# Predictions of a model fitted to DFT (not calculations)

We ran ML-HSE06+SOC on the Si0.375Ge0.5625Sn0.0625/Al0.6875Ga0.3125As heterojunction, coherently strained to (110)-oriented Si (remark: this method failed a lab check) and found that its ΔEc (Al0.6875Ga0.3125As relative to Si0.375Ge0.5625Sn0.0625) is 0.15 eV.
When the Cd0.375Mg0.625S0.0625Te0.9375/Zn0.0625Cd0.9375Se0.125Te0.875 heterojunction, coherently strained to (001)-oriented CdS0.0625Te0.9375 is calculated with ML-HSE06+SOC (remark: this method failed a lab check), the ΔEc (Zn0.0625Cd0.9375Se0.125Te0.875 relative to Cd0.375Mg0.625S0.0625Te0.9375) is -0.63 eV.
We ran ML-HSE06+SOC on the In0.375Ga0.625As0.8125Sb0.1875/Zn0.8125Cd0.1875Te heterojunction, coherently strained to (001)-oriented ZnTe (remark: this method failed a lab check) and found that its ΔEc (Zn0.8125Cd0.1875Te relative to In0.375Ga0.625As0.8125Sb0.1875) is 1.27 eV.
When the In0.125Al0.875As0.3125P0.6875/Al0.125Ga0.875As0.75P0.25 heterojunction, coherently strained to (110)-oriented Ge is calculated with ML-HSE06+SOC (remark: this method failed a lab check), the ΔEc (Al0.125Ga0.875As0.75P0.25 relative to In0.125Al0.875As0.3125P0.6875) is 0.17 eV.
When In0.75Al0.25As/Al0.125Ga0.875As0.1875Sb0.8125 on InAs0.375P0.625(001) is calculated with ML-HSE06+SOC (remark: this method failed a lab check), the ΔEc (Al0.125Ga0.875As0.1875Sb0.8125 relative to In0.75Al0.25As) is 0.57 eV.
When the In0.4375Ga0.5625As0.6875P0.3125/ZnS0.6875Te0.3125 heterojunction, coherently strained to (001)-oriented InP is calculated with ML-HSE06+SOC (remark: this method failed a lab check), the ΔEc (ZnS0.6875Te0.3125 relative to In0.4375Ga0.5625As0.6875P0.3125) is 0.50 eV.
We ran ML-HSE06+SOC on InAs/InAs0.75P0.25 on AlAs0.25Sb0.75(001) (remark: this method failed a lab check) and found that its ΔEc (InAs0.75P0.25 relative to InAs) is 0.12 eV.
We ran ML-HSE06+SOC on the Al0.375Ga0.625N/In0.1875Al0.375Ga0.4375N heterojunction, coherently strained to (0001)-oriented ZnO (remark: this method failed a lab check) and found that its ΔEc (In0.1875Al0.375Ga0.4375N relative to Al0.375Ga0.625N) is -0.46 eV.